| compound | symmetry | system | method | remark | result |
|---|---|---|---|---|---|
| CaCd$_{2}$In$_{6}$Br$_{6}$Cl$_{12}$ | P1, #1 | - | ML-r²SCAN | - | B$_{0}$ 10.3 GPa |
| CoWO4·H2O | C2/c | - | ML-r2SCAN+U | - | formation energy from the elements -1.61 eV/atom |
| glassy 32.5P$_{2}$O$_{5}$-51.7SnO$_{2}$-15.9TiO$_{2}$ (mol%) | - | - | ML-r2SCAN with HSE06's shift | a learned potential made the glass; this method failed a lab check | predicted Tauc bandgap E$_{g}$ 4.11 eV |
| La$_{3}$Ir$_{2}$Nb(PO$_{4}$)$_{6}$ | R3m, #160 | - | ML-r2SCAN+U | - | hole eff. mass 10.6 m0 |
| ZrIrTa | Pnma | (100) surface | ML-r²SCAN | - | E$_{vac}$ − E$_{F}$ 3.26 eV |
| Im-3m Ta(110) on I4/mmm Bi2O2Te(103) | - | - | ML-r2SCAN+rVV10 with HSE06 band edges | this method failed a lab check | n-type Schottky barrier height -0.49 eV |
| glassy 41.5La$_{2}$O$_{3}$-28Sc$_{2}$O$_{3}$-30.5TeO$_{2}$ (mol%) | - | - | ML-r²SCAN | a learned potential made the glass | ΔE$_{f}$ -3.08 eV/atom |
| (11-20)-oriented Pt$_{8}$Zr$_{27}$Ge$_{24}$ surface | R3m, #160 | - | ML-RPBE | - | oxygen adsorption energy calculated with the RPBE functional -2.38 eV |